Compound	Functional	Remark	Electron barrier [eV]
c-BN (110)/Hf₅Ge₃ interface	ML-r2SCAN with HSE06 band edges	this method failed a lab check	3.02
NbCrN on Ge(001)	ML-r2SCAN with HSE06 band edges	this method failed a lab check	0.54
TaPt2 on SiGe(001)	ML-r2SCAN with HSE06 band edges	this method failed a lab check	0.77
Si (111)/Co₂Si interface	ML-r2SCAN with HSE06 band edges	this method failed a lab check	0.55
SiGe (110)/ZrRu₂ interface	ML-r2SCAN with HSE06 band edges	this method failed a lab check	0.58
VSi2 on AlN(0001)	ML-r2SCAN with HSE06 band edges	this method failed a lab check	2.75
YNi3 on AlGaN2(000-1)	ML-r2SCAN with HSE06 band edges	this method failed a lab check	2.06
3C-SiC (110)/Ca interface	ML-r2SCAN with HSE06 band edges	this method failed a lab check	0.77
diamond (111)/Sn interface	ML-r2SCAN with HSE06 band edges	this method failed a lab check	4.16
3C-SiC (001)/PtBi interface	ML-r2SCAN with HSE06 band edges	this method failed a lab check	0.78
AlGaN₂ (101̄0)/Pd₅In₃ interface	ML-r2SCAN with HSE06 band edges	this method failed a lab check	2.28
Ge (111)/ZrPd₃ interface	ML-r2SCAN with HSE06 band edges	this method failed a lab check	0.61
Si (110)/ZrRu₂ interface, with interfacial Sr	ML-r2SCAN with HSE06 band edges	this method failed a lab check	0.39
AlGaSb₂ (001)/Ir₂Si interface	ML-r2SCAN with HSE06 band edges	this method failed a lab check	0.51
InGaAs₂ (001)/IrSn interface	ML-r2SCAN with HSE06 band edges	this method failed a lab check	-0.01
H-terminated diamond (111)/Ti₂Pd interface	ML-r2SCAN with HSE06 band edges	this method failed a lab check	4.55